Machine-learning estimates for known or invented materials (not simulated directly).

With ML-r²SCAN, we obtain for ReAcLi2N4 (Pmn2_1) an estimated band gap including spin-orbit coupling of 2.6 eV.